According to an ML model of the study of a defect (r2SCAN+rVV10, against HSE06's band edges), a magnesium dopant on a sodium site (Mg_Na) in Ca6Ge7Na2P11 in #12 (remark: further charges may be stable) has a formation energy of the defect with the Fermi level at mid-gap, under growth conditions that favour it of 0.77 eV.

At the ML model of the study of a defect (r2SCAN+rVV10, against HSE06's band edges) level, interstitial hydrogen (H_i) in Pb2Se5 in #1 (remark: further charges may be stable) shows a formation energy of the defect with the Fermi level at mid-gap, under growth conditions that favour it of 0.69 eV.

At the ML-r2SCAN with HSE06 band edges level, a rhodium dopant on an antimony site (Rh_Sb) in IrSb2 in #14 (at the chemical potential limit most favorable to the defect) (remark: further charges may be stable) shows a formation energy (EF = Eg/2) of 2.22 eV.

At the ML-r2SCAN+rVV10 with HSE06 band edges level, interstitial zinc (Zn_i) in AgAl2CuTe4 in #82 (at the chemical potential limit most favorable to the defect) (remark: further charges may be stable) shows a formation energy (EF = Eg/2) of 2.63 eV.

At the ML-r2SCAN with HSE06 band edges level, a neodymium dopant on a barium site (Nd_Ba) in hexagonal perovskite Ba5O15Ta4 (at the chemical potential limit most favorable to the defect) (remark: further charges may be stable) shows a formation energy (EF = Eg/2) of -1.41 eV.

According to an ML model of the study of a defect (r2SCAN, against HSE06's band edges), a beryllium dopant on a boron site (Be_B) in boron nitride (BN) in #188 (remark: further charges may be stable) has a formation energy of the defect with the Fermi level at mid-gap, under growth conditions that favour it of 1.30 eV.

According to an ML model of the study of a defect (r2SCAN, against HSE06's band edges), interstitial hydrogen (H_i) in magnesium metasilicate (MgSiO3) in #14 (remark: further charges may be stable) has a formation energy of the defect with the Fermi level at mid-gap, under growth conditions that favour it of 1.27 eV.

At the ML-r2SCAN with HSE06 band edges level, interstitial H in GeSiO4 in Cmmm (in the growth that favours it most) (remark: further charges may be stable) shows a formation energy (EF = Eg/2) of 1.34 eV.

At the ML-r2SCAN with HSE06 band edges level, the magnesium vacancy (V_Mg) in Ba4MgO12Re2 in #160 (at the chemical potential limit most favorable to the defect) (remark: further charges may be stable) shows a formation energy (EF = Eg/2) of 1.97 eV.

At the ML-r2SCAN with HSE06 band edges level, a carbon dopant on a phosphorus site (C_P) in Na3OPSe3 in #36 (at the chemical potential limit most favorable to the defect) (remark: further charges may be stable) shows a formation energy (EF = Eg/2) of 2.39 eV.

According to ML-r2SCAN with HSE06 band edges, a gallium dopant on a cadmium site (Ga_Cd) in CdK2O2 in #60 (at the chemical potential limit most favorable to the defect) (remark: further charges may be stable) has a formation energy (EF = Eg/2) of -0.41 eV.

According to ML-r2SCAN with HSE06 band edges, Al on P's site in C5H9NO6P2S in P-1 (in the growth that favours it most) (remark: further charges may be stable) has a formation energy (EF = Eg/2) of 2.68 eV.

According to ML-r2SCAN+rVV10 with HSE06 band edges, a zirconium dopant on a lanthanum site (Zr_La) in Au3Bi4La3 in #220 (at the chemical potential limit most favorable to the defect) (remark: further charges may be stable) has a formation energy (EF = Eg/2) of 0.88 eV.

According to an ML model of the study of a defect (r2SCAN+rVV10, against HSE06's band edges), an antimony dopant on a tellurium site (Sb_Te) in B3 magnesium telluride (remark: further charges may be stable) has a formation energy of the defect with the Fermi level at mid-gap, under growth conditions that favour it of 0.87 eV.

At the ML model of the study of a defect (r2SCAN, against HSE06's band edges) level, Ni on Sn's site in Sn3N4 in Pnma (remark: further charges may be stable) shows a formation energy of the defect with the Fermi level at mid-gap, under growth conditions that favour it of 3.32 eV.

At the ML-r2SCAN with HSE06 band edges level, Rh on Zr's site in Pb4ZrTi3O12 in I4mm (in the growth that favours it most) (remark: further charges may be stable) shows a formation energy (EF = Eg/2) of 0.07 eV.